Task: estimate the ML-HSE06 result for SrZnOTe (space group P-1, triclinic).
Answer: optical permittivity ε_opt 5.22

Task: estimate the ML-r²SCAN+U and HSE06 result for Ba3MnMo2O9 (space group R3).
Answer: optical permittivity ε_opt 5.79

Q: What does ML-r2SCAN give for Ba4Y3F17 (space group C2)?
A: The optical permittivity ε_opt is 2.42.

Task: estimate the ML-HSE06 result for SrMgAl4O8 (space group P2_1/m, monoclinic).
Answer: optical permittivity ε_opt 2.83

Q: What does ML-r2SCAN give for ordered Hf0.125Ti0.875O2 (space group Fmmm, orthorhombic)?
A: The ion-clamped dielectric constant (r²SCAN) is 6.49.

Q: What does ML-HSE06 give for FeBrCl (space group Cmc2_1, orthorhombic)?
A: The optical permittivity ε_opt is 3.69.

Q: What does ML-r²SCANh give for Al2Te3 (space group Cc, monoclinic)?
A: The optical permittivity ε_opt is 6.83.

Task: estimate the ML-r2SCAN result for KMg4Sb2As (space group P-1, triclinic).
Answer: optical permittivity ε_opt 7.64

Q: What does ML-HSE06 give for Li5H4F (space group R-3m, rhombohedral)?
A: The optical permittivity ε_opt is 2.99.

Q: What does ML-r2SCAN give for Pb2TiMnO6 (space group P4mm, tetragonal)?
A: The ion-clamped dielectric constant (r²SCAN) is 6.40.

Task: estimate the ML-HSE06 result for K3NpF6 (space group P21/c).
Answer: optical permittivity ε_opt 1.99

Q: What does ML-r2SCAN give for Cs8Cu7PtO16 (space group R32, rhombohedral)?
A: The optical permittivity ε_opt is 4.04.

Q: What does ML-r2SCAN give for ordered Hg0.5Cd0.5S (space group R3m, rhombohedral)?
A: The ion-clamped dielectric constant (r²SCAN) is 7.69.

Q: What does ML-r2SCAN give for NaCuMgSe2 (space group P3m1)?
A: The ion-clamped dielectric constant (r²SCAN) is 6.19.

Q: What does ML-HSE06 give for C6H8N10 (space group P2_1/c, monoclinic)?
A: The optical permittivity ε_opt is 2.95.

Task: estimate the ML-r2SCAN result for Rb2RaInAgCl10 (space group Cmce, orthorhombic).
Answer: ion-clamped dielectric constant (r²SCAN) 3.80

Q: What does ML-HSE06 give for Ba5Ca10Au12O30F6 (space group P2_12_12_1, orthorhombic)?
A: The optical permittivity ε_opt is 3.96.

Task: estimate the ML-r2SCAN result for KGaP2O7·2H2O (space group P21/c).
Answer: ion-clamped dielectric constant (r²SCAN) 2.42

Task: estimate the ML-r2SCAN result for FeGaO3 (space group P2_1, monoclinic).
Answer: ion-clamped dielectric constant (r²SCAN) 4.95

Task: estimate the ML-r2SCAN result for Li3Ba2NbN4 (space group C2/c).
Answer: optical permittivity ε_opt 5.48

Task: estimate the ML-r2SCAN result for Li2NH (space group Pnma, orthorhombic).
Answer: ion-clamped dielectric constant (r²SCAN) 3.45

Q: What does ML-r2SCAN give for HScO2 (space group P2_1, monoclinic)?
A: The optical permittivity ε_opt is 3.81.

Q: What does ML-HSE06 give for Ba2ScLaSe5 (space group Cmc2_1, orthorhombic)?
A: The optical permittivity ε_opt is 5.86.

Q: What does ML-r2SCAN give for Cs3Ge3SbSi2O14 (space group P321, trigonal)?
A: The ion-clamped dielectric constant (r²SCAN) is 2.90.